Machine-learning estimates, not calculations

formula	theory	remark	result
TeO$_2$(101) on top of AgInTe$_2$(001)	estimated r2SCAN+rVV10	-	work of separation per unit area 0.2 J/m2
TiAl$_3$(001) on top of PbI$_2$(0001)	estimated r2SCAN+rVV10	this method failed a lab check: work of separation	work of separation per unit area 0.8 J/m2
F-43m CuI(100) on P4/nmm NdOBr(001)	estimated r2SCAN+rVV10	-	work of separation per unit area 0.2 J/m2
Pm-3m K3AuO(110) on Pnnm RuP2(010)	estimated r2SCAN+rVV10	-	work of separation per unit area 0.6 J/m2
NiSi(210) (MnP type) with an Ir(111) overlayer	estimated r2SCAN+rVV10	this method has passed no lab check, and failed one on pairs that react	interface separation energy 4.1 J/m2
Li(100) on top of LiTl(110)	estimated r2SCAN+rVV10	-	work of separation per unit area 1.1 J/m2
Y(0001) on Ti-ended Ti2GaC(0001) (211 MAX structure)	estimated r2SCAN+rVV10	this method has passed no lab check, and failed one on pairs that react	interface separation energy 3 J/m2
ZnTe(110) on top of SrN$_6$(011)	estimated r2SCAN+rVV10	-	work of separation per unit area 0.5 J/m2
Ti$_3$O(10$\bar{1}$1) on top of YbHg(110)	estimated r2SCAN+rVV10	-	work of separation per unit area 2.3 J/m2
HoRh(100) on top of Pd$_7$Se$_2$(001)	estimated r2SCAN+rVV10	-	work of separation per unit area 3.6 J/m2
NiGe(011) (MnP type) with an Os(0001) overlayer	estimated r2SCAN+rVV10	this method has passed no lab check, and failed one on pairs that react	interface separation energy 3.1 J/m2
B-ended AlB$_2$(0001) (aluminium diboride type) with a K(110) overlayer	estimated r2SCAN+rVV10	this method has passed no lab check, and failed one on pairs that react	interface separation energy 1.5 J/m2
Ta$_2$O$_5$(110) (B-type pentoxide type) with a Cr(110) overlayer	estimated r2SCAN+rVV10	this method failed a lab check: a work of adhesion's change between two substrates	interface separation energy 1.6 J/m2
Pm-3m Ba3SnO(110) on R-3m AgScO2(0001)	estimated r2SCAN+rVV10	this method failed a lab check: work of separation	work of separation per unit area 2.4 J/m2